Machine-learning estimates for materials that may not exist

We ran ML-r2SCAN on As1 La1 Mg1 O1 [P4/nmm, no. 129] and found that its elastic constant C33 is 93 GPa.